Values estimated by a neural network for real and hypothetical materials (not simulated directly).

ML-r²SCAN gives RuMg2GaO6 (R3) a low-frequency dielectric constant of 16.8.
ML-r²SCAN gives LiMg(SO$_{4}$)F (P-1) a low-frequency dielectric constant of 5.92.
ML-r²SCAN gives Fe2Mo3O12 (P2) a low-frequency dielectric constant of 11.5.
ML-r2SCAN+U+rVV10 and HSE06 predicts that Tl$_{2}$WCl$_{6}$ (Fm-3m) has a low-frequency dielectric constant of 11.7.
ML-r2SCAN and HSE06 predicts that NaTa$_{3}$O$_{8}$ (P2$_{1}$/c) has a low-frequency dielectric constant of 26.8.
ML-r2SCAN and r2SCAN+rVV10 gives CdGaSbSe (R3m) a low-frequency dielectric constant of 12.9.
ML-r²SCAN gives Sn(SeO4)F2 (P4/n) a low-frequency dielectric constant of 6.6.
ML-r²SCAN gives palladium diphosphide (Pa-3) a low-frequency dielectric constant of 28.9.